Approximate values from a learned model for real and hypothetical materials (not first-principles results):

ML-HSE06 gives monoclinic Ag2NiSnO4 (#10) a clamped-ion dielectric permittivity ε(∞) of 4.9.

ML-r²SCAN gives the ScIr/InGaAs2(110) contact an interfacial energy of 0.4 J/m^2.

ML-r²SCAN predicts that amorphous Sc89Al11 oxide (remark: a learned potential made the glass) has a static k value of 19.

ML-r²SCAN predicts that the hexagonal ZrWB4 (10-11) surface (#191) has a surface energy of 2.1 J/m^2.

ML-r2SCAN+rVV10 with HSE06 band edges predicts that the point defect P_Se in tetragonal BaSe3 (#113) (remark: further charges may be stable) has a (0/−) acceptor level above the valence band of 0.9 eV.

ML-r²SCAN predicts that orthorhombic CaSc10V2 (#69) has an intrinsic resistivity at 300 K of 162 μΩ-cm.

ML-r2SCAN with HSE06's shift gives amorphous Al15.9W8.6Ta7.3O68.1 (remark: a learned potential made the glass; this method failed a lab check) a predicted Eg (Tauc) of 4.3 eV.

ML-r²SCAN gives tetragonal CeBe2In5NiPt (#123) an intraband plasma frequency of 4.0 eV.